Every entry in this file is a machine-learned estimate of what the listed functional would return, not a calculated or measured result. Some random noise has been added.

According to ML-r2SCAN, the interfacial work of separation (both surfaces relaxed, impurity retained by the one that binds it more strongly) for Fe(110) bonded to PdCoO2(01-12) (delafossite structure) with an amount of O equivalent to 0.60 ML in between (remark: not checked against measurements) equals about 0.6 J/m2.
[ML-r2SCAN+rVV10] The separation energy per unit area (after relaxation, impurity kept on the side that minimizes the energy) for the Ir(111)/spinel-type ZnGa2O4(001) stack with C at a dose of 5.8e14 cm^-2 between the layers (remark: this method failed a lab check: a work of adhesion's change between two substrates) is 1.11 J/m².
ML-r2SCAN+rVV10 puts the work of separation (relaxed separated slabs minus the joined interface, per unit area, with the impurity on its preferred side) for an overlayer of Ni(111) on bismite-type Bi2O3(-101) with Al at a coverage of 0.50 ML at the buried interface (remark: this method failed a lab check: a work of adhesion's change between two substrates) at 2.2 J/m².
For a system consisting of CuPd(110) deposited over S at 0.80 monolayer coverage on PbF2(111) (fluorite structure) (remark: not checked against measurements), the ML-r2SCAN work of separation is about 0.1 J/m².
Within ML-r2SCAN+rVV10, the work of separation for the RuAl(110)/MgAl2O4(001) (spinel structure) interface after the addition of F impurities at 8.4e14 cm⁻² (remark: this method failed a lab check: a work of adhesion's change between two substrates) comes to 0.6 J/m².
In the case of In(101) bonded to Sr-ended cubic perovskite-type SrVO3(001) with an amount of Ti equivalent to 1/4 ML in between (remark: this method has passed no lab check, and failed one on pairs that react), the interfacial work of separation from ML-r2SCAN+rVV10 is 1.15 J/m².
